However they are worded, all statements below give machine-learned estimates of the named method's results, not calculations or measurements. Some random noise has been added.

Using estimated HSE06, we find that the neutral complex binding energy for Cu on the Al sublattice in the first coordination shell of Te occupying one O site in α-Al2O3 is 2.6 eV.
The neutral-pair binding energy (positive when the pair is more stable than its separate neutral parts) obtained with estimated HSE06 for the nearest-neighbour configuration of a single Nb atom replacing Si and a single Mo atom replacing Si in silicon is 2.8 eV.
When the Ni(111)/zircon-type HfSiO4(100) stack with Cl at 8.9 atoms per nm² between the layers (remark: not checked against measurements) is treated with estimated r2SCAN, the interfacial work of separation is 0.07 J/m2.
System: a vacancy with one Si and one N on neighbouring lattice sites in Ge (remark: all defects neutral); functional: estimated HSE06; total cluster binding energy: 1.5 eV.
We consider Mg at a site normally held by Si at the SiGe(001) face beneath a layer of LaSi2 (remark: an idealized interface), for which the estimated r2SCAN segregation energy per atom (most stable interface position minus a position inside the semiconductor) is -1.5 eV.
Next is an interstitial Pd atom at the SiGe(001) face beneath a layer of NiGe (remark: an idealized interface), where estimated r2SCAN puts the best-site segregation energy (interface minus semiconductor interior) at -0.9 eV.
